crystal; functional; remark; result
cubic Ag₂O (110)/TiO₂ (110) [P4₂/mnm] interface; ML-r2SCAN+rVV10 with HSE06 band edges; -; valence band offset (Ag₂O relative to TiO₂) 1.7 eV
tetragonal PrSF (001)/hexagonal WSe₂ (0001) interface; ML-r2SCAN+rVV10 with HSE06 band edges; 4f levels left out; valence band offset (PrSF relative to WSe₂) -1.8 eV
monoclinic GdNbO₄ (010)/tetragonal InGaSb₂ (100) [zincblende (110)] interface; ML-r2SCAN+rVV10 with HSE06 band edges; 4f levels left out; valence band offset (GdNbO₄ relative to InGaSb₂) -4.0 eV
P-3m1 SrMg2N2(10-11) on R-3m RbTmO2(0001); ML-r2SCAN+rVV10 with HSE06 band edges; 4f levels left out; valence band offset (SrMg₂N₂ relative to RbTmO₂) -0.9 eV